At the ML-r2SCAN with HSE06 band edges level, CuSe2 on AlN(10-10) (remark: this method failed a lab check) shows an electron barrier of 3.13 eV.
At the ML-r2SCAN with HSE06 band edges level, V3Pd on AlN(0001) (remark: this method failed a lab check) shows an electron barrier of 2.59 eV.
At the ML-r2SCAN with HSE06 band edges level, Hf2Si on top of H-terminated diamond(100) (remark: this method failed a lab check) shows an electron barrier of 4.75 eV.
At the ML-r2SCAN with HSE06 band edges level, ScAl3 on top of Si(100) (remark: this method failed a lab check) shows an electron barrier of 0.20 eV.
At the ML-r2SCAN with HSE06 band edges level, Hf5Si3 on c-BN(001) (remark: this method failed a lab check) shows an electron barrier of 3.11 eV.
According to ML-r2SCAN with HSE06 band edges, OsO2 on top of AlN(000-1) (remark: this method failed a lab check) has an electron barrier of 3.90 eV.
According to ML-r2SCAN with HSE06 band edges, AuCu3 on top of diamond(111) (remark: this method failed a lab check) has an electron barrier of 4.20 eV.
At the ML-r2SCAN with HSE06 band edges level, YRh on top of AlN(10-10) (remark: this method failed a lab check) shows an electron barrier of 2.58 eV.
According to ML-r2SCAN with HSE06 band edges, La3Sn7 on top of AlGaN2(0001) (remark: this method failed a lab check) has an electron barrier of 1.52 eV.
At the ML-r2SCAN with HSE06 band edges level, TaGe2 on top of c-BN(001) (remark: this method failed a lab check) shows an electron barrier of 3.10 eV.
According to ML-r2SCAN with HSE06 band edges, YPd3 on top of AlN(000-1) (remark: this method failed a lab check) has an electron barrier of 2.64 eV.
At the ML-r2SCAN with HSE06 band edges level, AuIn2 on top of Si(110), with H segregation (remark: this method failed a lab check) shows an electron barrier of 0.67 eV.
According to ML-r2SCAN with HSE06 band edges, YPt2 on GaN(000-1) (remark: this method failed a lab check) has an electron barrier of 0.34 eV.
At the ML-r2SCAN with HSE06 band edges level, Ta2Se on top of AlGaN2(0001) (remark: this method failed a lab check) shows an electron barrier of 0.96 eV.
At the ML-r2SCAN with HSE06 band edges level, TaPd2 on top of ZnO(0001) (remark: this method failed a lab check) shows an electron barrier of -0.75 eV.
According to ML-r2SCAN with HSE06 band edges, V3Ge on top of BeTe(001) (remark: this method failed a lab check) has an electron barrier of 2.06 eV.